* GdNiTe (P6_3mc): ML-DFT-HSE06 predicted band-gap energy 0.00 eV